Estimates, from a fitted model

Columns: ML-estimated bulk modulus B [GPa]; ML-estimated Debye θ [K]
NbCoSr2O6 (Fm-3m) | 170 511
TmS1.8525Te0.0975 (Pa-3) | 79 279
Si2C | 170 930
Al2.01SiH0.43Cl0.99O5.01 | 100 647
CaCsPO4 | 54 356
OSn2 (I4/mcm) | 46 218
Yb2AsC | 78 230
Cr0.791Mn0.339Sb | 60 284
Te1.63Rh0.71Ir0.29 (P-3m1) | 67 205
Ag3Co2LiO6 | 110 292
MnDy2S4 | 73 266
TbBa | 17 129
Zn0.67C0.2N0.8 | 110 381
Sc0.52Zr0.48F3.4 | 60 440
Sn2W (P6222) | 130 296
Cr6LuSi6 | 150 616
HfCr2O8 | 60 348
Co3Sn7 (Im-3m) | 110 308
PtNb | 250 363
Cu3Sb2 | 90 266
Pd2Lu | 140 244
Mn3O6Os | 140 393
CdZrF6 | 22 257
FeAlSmNaS5 | 53 299
Ni2Na3O6 | 100 457
LaP12C4 (Im-3) | 38 341
Au0.64Pd0.36Dy2 | 70 180
Mo2Nb | 250 367
ReSrO3 | 180 429
VKSe2 | 43 236
AuN3 | 16 161
Mn2Mo3N | 240 420